Learned estimates of DFT results for possibly hypothetical materials:

We ran ML-r2SCAN+rVV10 on Sr2MgSb2 [P-3] (at 300 K) and found that its isotopically pure κph is 2.07 W/(m K). We ran ML-r2SCAN+rVV10 on Mo(110) on TaSi2(10−11) (C40 structure) (remark: this method failed a lab check) and found that its work of interfacial separation per unit area is 4.32 J/m^2.